Estimates, from a fitted model

Table. ML-estimated band gap [eV].
Ga0.7Sb1.3Se0.3, 0.62
Ba2Cu1.96Ag0.04ZrSe5 (C2/m), 1.09
Ca0.9Cd0.1HCl, 4.38
MoCs2I6, 1.03
PbZn6S10, 2.06
YbHCl0.8Br0.2, 1.97
Ba3I2O13V2, 3.11
Bi2Te1.05S1.95, 0.32
Ga0.4Gd0.6SeBr7, 2.58
Rb2Te0.95C0.05Cl6, 2.53
Cs3TbSe3O12 (Cc), 4.85
TiO1.2Te0.8, 0.47
HgLaNaS3, 2.77
Ga0.84Sb1.16Se0.3, 0.60
As2Ba3S7, 2.43
ZnLiSbS4, 2.41
Al0.9Eu0.1As, 1.66
Eu4P2Cl3, 1.05
Ga2BaSiO6, 5.17
Zn2PF, 2.19
CsGa0.95Al0.05S2, 3.82
SrYb0.1Sm0.9CoO4, 1.77
Mg4.8Zn0.2Au3O9Cl, 2.33
Cu3In4NdO12, 1.53
ZnYbKSe3, 1.86
V2LiCl3O13, 2.94
Nd2Ag2Ge2SeS6, 2.27
Cr0.99DyO3Sc0.01, 3.23
Dy0.05Sm1.95O3, 4.90
V4Mn7Cl2O16, 2.37
PrYO3, 5.32
Cl3Pr5Sb2Se9, 1.45